Neural-network predictions for known or invented materials:

an ML model of a learned potential gives non-crystalline Si0.51Al0.49O1.09N0.44 a density of 2.76 g/cm³.